Formula & Space group & Case & Functional & Remark & Result \\
\hline
RbKSiTe3 & Ima2 & temperature: 300 & ML-r2SCAN+rVV10 & - & directionally averaged lattice thermal conductivity κl at room temperature for a monoisotopic composition (Peierls–Boltzmann equation, r2SCAN) 0.33 W/m-K \\
C1 Ga1 Hf1 Sc2 & P4/mmm, No. 123 & (113) slab & ML-r2SCAN & - & work function Φ 3.33 eV \\
amorphous Si51Sr49 oxynitride with 31% N & - & - & ML-HSE06 & a learned potential made the glass & estimated gap with tail states 3.74 eV \\
a-HfSiO4 covered by crystalline AlOs & - & - & ML-r2SCAN & a learned potential made the glass & work of adhesion Wad for rigid separation 1.69 J/m² \\
face-centered cubic platinum & - & dilute Nb dopant & ML-r2SCAN & - & enthalpy of solution from the pure element -3.55 eV \\
Sr2CdCl6 & P21/c & - & ML-r2SCAN+rVV10 & - & formation energy from the elements -2.41 eV atom⁻¹ \\
KCu2PS4 & Pmn21 & K and Cu on each other's sites, charge: 0 & ML-r2SCAN & - & formation energy of a close antisite pair 2.32 eV \\
ordered Mn4Si0.5Sn0.5AsP2 & I4mm, No. 107 & (110) slab & ML-r2SCAN & - & surface energy per unit area 0.92 J/m² \\